Machine-learning estimates, not calculations

estimated r2SCAN+rVV10 run on HoMg (110) [Pm-3m]/Dy (0001) [P63/mmc] junction finished: interfacial work of separation = 2 J m⁻²
estimated r2SCAN+rVV10 run on Pt (100) [Fm-3m]/AlGaAs2 (001) [P-4m2] [zincblende (100)] junction (remark: this method failed a lab check: work of separation) finished: interfacial work of separation = 2.6 J m⁻²
estimated r2SCAN+rVV10 run on SiS2 (100) [Ibam]/SnS2 (0001) [P-3m1] junction finished: interfacial work of separation = 0.1 J m⁻²
estimated r2SCAN+rVV10 run on Cs2S (001) [Pnma]/SrCaSn (001) [Pnma] junction finished: interfacial work of separation = 0.9 J m⁻²
estimated r2SCAN+rVV10 run on PtSn2 (111) [Fm-3m]/BaMoO3 (100) [Pm-3m] junction finished: interfacial work of separation = 1.1 J m⁻²
estimated r2SCAN+rVV10 run on Pt (111)/Ti2N (111) (anti-rutile structure) interface (remark: this method has passed no lab check, and failed one on pairs that react) finished: interfacial work of separation = 4.3 J m⁻²
estimated r2SCAN+rVV10 run on LaMg2 (111) [Fd-3m]/LaZn5 (0001) [P6/mmm] junction finished: interfacial work of separation = 2.4 J m⁻²
estimated r2SCAN+rVV10 run on Ni3P (101) [I-4]/RuSb2 (110) [Pnnm] junction (remark: this method failed a lab check: work of separation) finished: interfacial work of separation = 2.5 J m⁻²
estimated r2SCAN+rVV10 run on CoSi2 (110) [Fm-3m]/ErMg (111) [Pm-3m] junction finished: interfacial work of separation = 3.3 J m⁻²
estimated r2SCAN+rVV10 run on Pnma PdSi(011) on Pm-3m VTc(111) finished: interfacial work of separation = 4.4 J m⁻²
estimated r2SCAN+rVV10 run on KZnF3 (110) [Pm-3m]/CaSe (100) [Fm-3m] junction finished: interfacial work of separation = 0.8 J m⁻²
estimated r2SCAN+rVV10 run on Au (111)/RhSi (110) (FeSi structure) interface (remark: this method has passed no lab check, and failed one on pairs that react) finished: interfacial work of separation = 2.5 J m⁻²
estimated r2SCAN+rVV10 run on CrO2 (100) [P42/mnm]/Mo2N (001) [I41/amd] junction finished: interfacial work of separation = 2.9 J m⁻²
estimated r2SCAN+rVV10 run on CuSe2 (010) [Pnnm]/FeRh (110) [Pm-3m] junction finished: interfacial work of separation = 2.5 J m⁻²
estimated r2SCAN+rVV10 run on YSi (111) [Cmcm]/AgTaF6 (110) [P42/mcm] junction (remark: this method failed a lab check: work of separation) finished: interfacial work of separation = 1.3 J m⁻²
estimated r2SCAN+rVV10 run on Cr (110) [Im-3m]/TiGe2 (111) [Fddd] junction finished: interfacial work of separation = 3.2 J m⁻²
estimated r2SCAN+rVV10 run on Sr (001)/LaPO4 (001) (monazite structure) interface (remark: this method failed a lab check: a work of adhesion's change between two substrates) finished: interfacial work of separation = 0.9 J m⁻²
estimated r2SCAN+rVV10 run on Rh (111) [Fm-3m]/TiTe2 (0001) [P-3m1] junction finished: interfacial work of separation = 1.8 J m⁻²
estimated r2SCAN+rVV10 run on Tl (0001)/IrO2 (110) (rutile structure) interface (remark: this method has passed no lab check, and failed one on pairs that react) finished: interfacial work of separation = 1.7 J m⁻²
estimated r2SCAN+rVV10 run on Pm-3m LaAlO3(110) on Pm-3m KZnF3(100) finished: interfacial work of separation = 1.4 J m⁻²
estimated r2SCAN+rVV10 run on ZrSi (010) [Cmcm]/KHoS2 (10-14) [R-3m] junction (remark: this method failed a lab check: work of separation) finished: interfacial work of separation = 0.7 J m⁻²
estimated r2SCAN+rVV10 run on Cd(0001) on Ti-ended Ti3AlC2(0001) (312 MAX structure) (remark: this method has passed no lab check, and failed one on pairs that react) finished: interfacial work of separation = 3 J m⁻²
estimated r2SCAN+rVV10 run on TiN (100) [Fm-3m]/LaCuO2 (01-12) [R-3m] junction (remark: this method failed a lab check: work of separation) finished: interfacial work of separation = 1.2 J m⁻²
estimated r2SCAN+rVV10 run on Bi (0001)/N-terminated Ti3AlN (111) (antiperovskite structure) interface (remark: this method has passed no lab check, and failed one on pairs that react) finished: interfacial work of separation = 0.7 J m⁻²